Estimates for ideal, clean interfaces

P6/mmm MgB2(10-10) on P63/mmc Ti2InN(10-10); surrogate r²SCAN+rVV10; work of separation 3.27 J m-2
Co2AlSi2 (11-20) deposited on AgInS2 (110); surrogate r²SCAN+rVV10 (remark: this method failed a lab check: work of separation); work of separation 1.38 J m-2
Cr5B3 (101) deposited on Li (111); surrogate r²SCAN+rVV10; work of separation 2.68 J m-2
ZnGeAs2 (100) deposited on monoclinic Al2O3 (100); surrogate r²SCAN+rVV10; work of separation 0.25 J m-2
Ti3Al (10-10) deposited on WC (10-11); surrogate r²SCAN+rVV10; work of separation 4.92 J m-2
SrCuAs (11-20) deposited on Ge2Sb2Te5 (0001); surrogate r²SCAN+rVV10; work of separation 0.67 J m-2
Au (110) deposited on Fe3Al2Si4 (010); surrogate r²SCAN+rVV10; work of separation 3.01 J m-2
R-3c ScBO3(10-14) on Cmcm Al2TiO5(010); surrogate r²SCAN+rVV10; work of separation 1.07 J m-2